A fitted model's guesses for real and hypothetical materials (not calculations)

Q: What does ML-r2SCAN give for Ca12Mn6GeO30 (P63/m)?
A: The density is 3.72 g/cm³.

Task: estimate the ML-r2SCAN result for Ge2In3PdY3 (P-62m, no. 189).
Answer: elastic constant (C33) 145 GPa

Task: estimate the ML-HSE06 result for the (010) surface of Sr5Al2Se6 (Pbam) (from the bulk band edges).
Answer: electron affinity 1.70 eV

Task: estimate the ML-r2SCAN result for AlCoMg4Rh2 (R-3m, no. 166).
Answer: spin polarisation at Fermi level -4 %

Q: What does ML-r2SCAN give for Ca2PtAg (P21/m)?
A: The permittivity at 633 nm (ε2) is 15.0.

Q: What does ML-r2SCAN give for InNaO7P2 (P21/c, no. 14)?
A: The vibrational free energy (1000 K) is -175 meV/atom.

Q: What does ML-r2SCAN give for Hf2Sc2NbS2N3 (I4mm)?
A: The Young's modulus is 275 GPa.

Task: estimate the ML-r2SCAN result for UN4Zn (F-43m).
Answer: size of the spin polarisation at Fermi level 63.1 %